Estimated by a model fitted to DFT

beta-Si3N4 (space group P63/m), Nb on Si's site next to P on Si's site by ML-HSE06 (remark: shallow levels aren't counted) => transition level below conduction band (+2/+1) 3.37 eV